Machine-learning estimates, not calculations

Calculations on P63/mmc Ti(10-11) on I-42d CuGaS2(101) with ML-r2SCAN+rVV10 (remark: this method failed a lab check: work of separation) yield a work of interfacial separation of 3.04 J m⁻².

Calculations on Fm$\bar{3}$m Ni(100) covered by Pmmn Cu$_3$Sn(100) with ML-r2SCAN+rVV10 yield a work of interfacial separation of 3.78 J m⁻².

With ML-r2SCAN+rVV10, we obtain for I4/mcm AgAuF$_4$(110) covered by F$\bar{4}$3m AlP(110) a work of interfacial separation of 1.23 J m⁻².

Calculations on the Y-terminated YB$_2$(0001) (aluminium diboride structure)–Cu(111) interface with ML-r2SCAN+rVV10 (remark: this method has passed no lab check, and failed one on pairs that react) yield a work of separation (WoS) of 2.96 J m⁻².

Calculations on P-62m Pd2Si(11-21) on P63/mmc CuScO2(10-10) with ML-r2SCAN+rVV10 (remark: this method failed a lab check: work of separation) yield a work of interfacial separation of 1.08 J m⁻².

With ML-r2SCAN+rVV10, we obtain for P$\bar{3}$m1 CaMg$_2$N$_2$(0001) covered by R$\bar{3}$ CrGeTe$_3$(0001) a work of interfacial separation of 0.51 J m⁻².

Calculations on P4/nmm InBi(001) covered by P$\bar{3}$m1 HfTe$_2$(0001) with ML-r2SCAN+rVV10 yield a work of interfacial separation of 0.29 J m⁻².

With ML-r2SCAN+rVV10, we obtain for P6$_3$/mmc MnAs(10$\bar{1}$0) covered by P6$_3$/mmc Pt$_2$B(0001) a work of interfacial separation of 2.23 J m⁻².

Calculations on Pnnm RuP$_2$(010) covered by Fm$\bar{3}$m LaMg$_3$(110) with ML-r2SCAN+rVV10 (remark: this method failed a lab check: work of separation) yield a work of interfacial separation of 2.59 J m⁻².

Calculations on the MoB$_2$(01$\bar{1}$2) (rhombohedral MoB$_2$ structure)–Re(0001) interface with ML-r2SCAN+rVV10 (remark: this method has passed no lab check, and failed one on pairs that react) yield a work of separation (WoS) of 4.27 J m⁻².

Calculations on Fm-3m Na2Te(111) on Pnma BaI2(001) with ML-r2SCAN+rVV10 yield a work of interfacial separation of 0.38 J m⁻².

With ML-r2SCAN+rVV10, we obtain for Im-3m Fe(110) on P6/mmm BaAg5(0001) a work of interfacial separation of 2.47 J m⁻².

Calculations on the cubic MgIn2S4(100)/tetragonal Cu2ZnGeS4(001) interface with ML-r2SCAN+rVV10 yield a work of interfacial separation of 0.54 J m⁻².

Calculations on I$\bar{4}$2d ZnCN$_2$(110) covered by R32 Ni$_3$S$_2$(01$\bar{1}$2) with ML-r2SCAN+rVV10 (remark: this method failed a lab check: work of separation) yield a work of interfacial separation of 1.2 J m⁻².

Calculations on P$\bar{3}$m1 Nd$_2$O$_3$(0001) covered by R$\bar{3}$m Bi$_2$Te$_3$(0001) with ML-r2SCAN+rVV10 yield a work of interfacial separation of 0.29 J m⁻².

With ML-r2SCAN+rVV10, we obtain for Pnnm CaBr2(110) on F-43m ScPtSb(110) a work of interfacial separation of 0.58 J m⁻².

With ML-r2SCAN+rVV10, we obtain for Immm Ti3B4(001) on Fd-3m PrPt2(110) a work of interfacial separation of 3.45 J m⁻².

Calculations on I4/mcm Co$_2$B(101) covered by P6$_3$/mmc Re(10$\bar{1}$1) with ML-r2SCAN+rVV10 yield a work of interfacial separation of 5.11 J m⁻².

Calculations on Ccce AuSn4(001) on P63/mmc MoSe2(0001) with ML-r2SCAN+rVV10 (remark: this method failed a lab check: work of separation) yield a work of interfacial separation of 0.42 J m⁻².

Calculations on P$\bar{3}$m1 Ta$_2$C(0001) covered by P4/mmm TaRu(110) with ML-r2SCAN+rVV10 yield a work of interfacial separation of 5.59 J m⁻².

Calculations on Pm-3m FeCo(110) on P2/c GdTaO4(001) with ML-r2SCAN+rVV10 (remark: this method failed a lab check: work of separation) yield a work of interfacial separation of 1.46 J m⁻².

Calculations on P4$_2$/mnm Ti$_2$N(111) covered by P6$_3$/mmc Lu(0001) with ML-r2SCAN+rVV10 yield a work of interfacial separation of 3.16 J m⁻².

With ML-r2SCAN+rVV10, we obtain for P6$_3$mc CdS(10$\bar{1}$0) covered by Cmcm TlI(001) a work of interfacial separation of 0.48 J m⁻².

With ML-r2SCAN+rVV10, we obtain for the NaTaO$_3$(001) (orthorhombic perovskite structure)–Rh(111) interface (remark: this method failed a lab check: a work of adhesion's change between two substrates) a work of separation (WoS) of 1.11 J m⁻².

Calculations on I4$_1$/amd Sn(101) covered by P6/mmm YCu$_5$(0001) with ML-r2SCAN+rVV10 yield a work of interfacial separation of 2.21 J m⁻².

Calculations on Pm$\bar{3}$m LaPb$_3$(111) covered by Fm$\bar{3}$m Al(111) with ML-r2SCAN+rVV10 yield a work of interfacial separation of 1.27 J m⁻².

Calculations on P6$_3$/mmc Zr(0001) covered by P$\bar{6}$m2 TaN(10$\bar{1}$0) with ML-r2SCAN+rVV10 yield a work of interfacial separation of 3.93 J m⁻².

With ML-r2SCAN+rVV10, we obtain for I$\bar{4}$2m Cu$_2$ZnGeSe$_4$(001) covered by I4/mmm Y$_2$BiO$_2$(001) (remark: this method failed a lab check: work of separation) a work of interfacial separation of 2.5 J m⁻².

With ML-r2SCAN+rVV10, we obtain for P4$_2$/n Nb$_3$Si(100) covered by Im$\bar{3}$m Li(110) a work of interfacial separation of 1.91 J m⁻².

With ML-r2SCAN+rVV10, we obtain for Fm-3m Pt(100) on Pm-3m TaIr3(110) a work of interfacial separation of 6.08 J m⁻².

Calculations on I4/mcm Hf$_2$Si(211) covered by P6$_3$/mmc PtSb(10$\bar{1}$0) with ML-r2SCAN+rVV10 yield a work of interfacial separation of 2.53 J m⁻².

Calculations on Pm-3m HfRu(110) on Fm-3m Rb2PtCl6(110) with ML-r2SCAN+rVV10 (remark: this method failed a lab check: work of separation) yield a work of interfacial separation of 1.85 J m⁻².